Estimates for ideal, clean interfaces

Compound, Functional, Remark, Result
cubic CoSi(110) grown on tetragonal Mo3B2(201), ML-r2SCAN+rVV10, -, ideal work of separation (W_sep) 3.94 J/m^2
ZrSi(210) with a Ni(001) overlayer, ML-r2SCAN+rVV10, "this method has passed no lab check, and failed one on pairs that react", separation work 3.98 J/m^2
cubic V(110) grown on monoclinic HgCdO2(11-1), ML-r2SCAN+rVV10, this method failed a lab check: work of separation, ideal work of separation (W_sep) 4.06 J/m^2
cubic PtIn2(111) grown on hexagonal BaAl2O4(0001), ML-r2SCAN+rVV10, this method failed a lab check: work of separation, ideal work of separation (W_sep) 1.08 J/m^2
Fm-3m Au(111) on Pm-3m RbAu(110), ML-r2SCAN+rVV10, this method failed a lab check: work of separation, ideal work of separation (W_sep) 1.1 J/m^2
Pnma TiB(001) on Pbcn FeAl3Si2(001), ML-r2SCAN+rVV10, -, ideal work of separation (W_sep) 4.24 J/m^2
cubic La(100) grown on tetragonal CuAl2(101), ML-r2SCAN+rVV10, -, ideal work of separation (W_sep) 2.51 J/m^2
NbO(110) with a TiN(001) overlayer, ML-r2SCAN+rVV10, "this method has passed no lab check, and failed one on pairs that react", separation work 2.41 J/m^2